Calculated results with some random noise added

With approximate HSE, we obtain for the C–P complex (C_i–P_C) in 4H-SiC in P6_3mc a binding energy of the complex ((P_C–C_i)[-1] from P_C[+1] + C_i[-2], energy cost of separating the pair) of 1.14 eV.

Calculations on an oxygen divacancy (V_O–V_O) in ZrHfO4 in Pc (modeled as an ordered alloy) with approximate HSE yield a (-2/-4) level relative to the valence band maximum of 5.14 eV.

Calculations on V_N-mediated C_N diffusion in orthorhombic Si2N2O in Cmc2_1 (q=0) with approximate r²SCAN yield a migration energy along [0 0 1] of 5.67 eV.

With approximate HSE, we obtain for S on As's site next to Te on As's site in zinc-blende GaAs in F-43m a binding energy of the complex ((S_As–Te_As)[+2] from S_As[+1] + Te_As[+1], energy cost of separating the pair) of -0.45 eV.

Calculations on Ga on Al's site next to interstitial O in alpha-Al2O3 in R-3c with approximate HSE (remark: some electrons of Ga_Al–O_i(-4) may be the host's own; Ga_Al–O_i(-4) may not be converged; some electrons of Ga_Al(-2) may be the host's own) yield a binding energy of the complex (Fermi level at the conduction band minimum, energy cost of separating the pair) of 0.05 eV.

Calculations on the vacancy–S complex (V_Al–S_N) in w-AlN with approximate HSE (remark: S_N–v_Al can rearrange into a lower defect) yield a (+1/0) level relative to the valence band maximum of 1.77 eV.

With approximate HSE, we obtain for Fe on Ga's site next to Li on Ga's site in wurtzite GaN in P63mc a binding energy of the complex ((Fe_Ga–Li_Ga)[0] from Fe_Ga[0] + Li_Ga[0], energy cost of separating the pair) of 0.02 eV.

With approximate HSE, we obtain for the C–As complex (C_i–As_Si) in diamond cubic Si a (+1/0) level relative to the valence band maximum of 1.16 eV.

Calculations on an oxygen divacancy (V_O–V_O) in bixbyite In2O3 with approximate HSE yield a (+4/+2) level's depth below the conduction band minimum of 1.37 eV.

With approximate r²SCAN, we obtain for migration of the Al interstitial in zincblende ZnSe in F-43m (q=+3) (remark: In r2SCAN a form with the displaced host atom further from the guest, or the host further rearranged, lies up to 0.2 eV below the lowest compact form) a three-dimensional migration energy of 1.27 eV.

With approximate HSE, we obtain for the N–As complex (N_O–As_Si) in alpha-quartz SiO2 (remark: the host may rearrange around As_Si–N_O(-2)) a binding energy of the complex (Fermi level at the conduction band minimum, energy cost of separating the pair) of -0.69 eV.

Calculations on migration of the Sn interstitial in β-Ga2O3 in C2/m (q=+2) with approximate r²SCAN yield a migration energy along [0 1 0] of 0.75 eV.

Calculations on migration of the Ag interstitial in ordered zincblende GaInAs2 in P-4m2 (q=+1) with approximate r²SCAN yield a three-dimensional migration energy of 0.47 eV.

With approximate r²SCAN, we obtain for migration of the Zn interstitial in zincblende BN in F-43m (q=+2) a three-dimensional migration energy of 1.35 eV.